Estimates, from a fitted model

For each compound: ML-estimated heat conductivity [W m⁻¹ K⁻¹]; ML-estimated formation enthalpy per atom [eV/atom]; ML-estimated Debye temperature [K]
Nb0.5Hf1.25N0.5O0.75 (P2_1/c, No. 14): 11.1 -2.09 390
Ca1.008Mg0.984Fe0.005Mn0.0027Sr0.0003C2O6: 5.7 -2.39 581
HgTl2S4: 0.63 -0.26 141
Eu4In6Cu4P9: 3.04 -0.71 272
Li5NaTe3: 2.52 -1.16 262
ZnCsF3: 2.01 -2.86 272
Pd0.92Ga0.08: 45.1 -0.14 272
Sn11Se5S9: 0.93 -0.48 202